Approximate values from a learned model for possibly hypothetical materials (not calculations).

formula & symmetry & theory & hole effective mass [m0] \\
\hline
Na2Be(CBr)4·3H2O & P-1 & ML-r2SCAN+rVV10 & 5.9 \\
Bi2Ca7S10 & P-1 & ML-r2SCAN & 0.92 \\